Within ML-r²SCAN, Sc$_{2}$Cr$_{4}$Ga$_{4}$Te$_{2}$Pd$_{13}$ (space group P$\bar{4}$2m) is found to have a permittivity at 633 nm (ε2) of 19.1.